{"compound": "Co₃Ir/a-Al₂O₃ interface", "method": "ML-r²SCAN", "remark": "a learned potential made the glass", "unrelaxed work of separation [J/m²]": 1.75}
{"compound": "largely disordered CrHf on amorphous ZrO2", "method": "ML-r²SCAN", "remark": "a learned potential made the glass", "unrelaxed work of separation [J/m²]": 4.62}
{"compound": "TaCa on amorphous ZrO2 with 2 O/nm² between them", "method": "ML-r²SCAN", "remark": "a learned potential made the glass", "unrelaxed work of separation [J/m²]": 3.57}
{"compound": "Zr₃Cr/a-Al₂O₃ interface", "method": "ML-r²SCAN", "remark": "a learned potential made the glass", "unrelaxed work of separation [J/m²]": 3.62}
{"compound": "Ta₃Os/a-HfO₂ interface", "method": "ML-r²SCAN", "remark": "a learned potential made the glass", "unrelaxed work of separation [J/m²]": 3.47}
{"compound": "Os₃Al/a-Al₂O₃ interface", "method": "ML-r²SCAN", "remark": "a learned potential made the glass", "unrelaxed work of separation [J/m²]": 2.07}
{"compound": "PdZr on amorphous ZrO2", "method": "ML-r²SCAN", "remark": "a learned potential made the glass", "unrelaxed work of separation [J/m²]": 3.51}
{"compound": "ReZr on amorphous ZrO2", "method": "ML-r²SCAN", "remark": "a learned potential made the glass", "unrelaxed work of separation [J/m²]": 3.93}
{"compound": "crystalline Nb₃W/a-HfO₂ interface", "method": "ML-r²SCAN", "remark": "a learned potential made the glass", "unrelaxed work of separation [J/m²]": 3.08}
{"compound": "ReTi/a-SiO₂ interface", "method": "ML-r²SCAN", "remark": "a learned potential made the glass", "unrelaxed work of separation [J/m²]": 2.78}
{"compound": "Zn₃Cd/a-HfO₂ interface", "method": "ML-r²SCAN", "remark": "a learned potential made the glass", "unrelaxed work of separation [J/m²]": 0.72}
{"compound": "Pt3Nb on amorphous ZrO2", "method": "ML-r²SCAN", "remark": "a learned potential made the glass", "unrelaxed work of separation [J/m²]": 2.22}
{"compound": "Sb₃Pd/a-Al₂O₃ interface", "method": "ML-r²SCAN", "remark": "a learned potential made the glass", "unrelaxed work of separation [J/m²]": 0.19}
{"compound": "crystalline Ta₃Al/a-Al₂O₃ interface, interfacial oxygen 2 nm⁻²", "method": "ML-r²SCAN", "remark": "a learned potential made the glass", "unrelaxed work of separation [J/m²]": 2.69}
{"compound": "Al₃Sb/a-HfO₂ interface", "method": "ML-r²SCAN", "remark": "a learned potential made the glass", "unrelaxed work of separation [J/m²]": 1.81}
{"compound": "CaLa/a-Al₂O₃ interface", "method": "ML-r²SCAN", "remark": "a learned potential made the glass", "unrelaxed work of separation [J/m²]": 2.99}
{"compound": "largely disordered Al₃Ir/a-Al₂O₃ interface", "method": "ML-r²SCAN", "remark": "a learned potential made the glass", "unrelaxed work of separation [J/m²]": 2.31}
{"compound": "crystalline Fe₃AlN₄/a-HfO₂ interface, interfacial oxygen 7 nm⁻²", "method": "ML-r²SCAN", "remark": "a learned potential made the glass", "unrelaxed work of separation [J/m²]": 3.54}
{"compound": "ReSi₃/a-ZrO₂ interface", "method": "ML-r²SCAN", "remark": "a learned potential made the glass", "unrelaxed work of separation [J/m²]": 1.89}
{"compound": "crystalline LaWC₂/a-Al₂O₃ interface", "method": "ML-r²SCAN", "remark": "a learned potential made the glass", "unrelaxed work of separation [J/m²]": 2.27}
{"compound": "crystalline WZrN₂/a-ZrO₂ interface", "method": "ML-r²SCAN", "remark": "a learned potential made the glass", "unrelaxed work of separation [J/m²]": 1.66}
{"compound": "crystalline Al₃Zn/a-Al₂O₃ interface", "method": "ML-r²SCAN", "remark": "a learned potential made the glass", "unrelaxed work of separation [J/m²]": 1.69}
{"compound": "crystalline NbC/a-Al₂O₃ interface", "method": "ML-r²SCAN", "remark": "a learned potential made the glass", "unrelaxed work of separation [J/m²]": 1.24}
{"compound": "crystalline Hf3NbN4 on amorphous SiO2", "method": "ML-r²SCAN", "remark": "a learned potential made the glass", "unrelaxed work of separation [J/m²]": 0.56}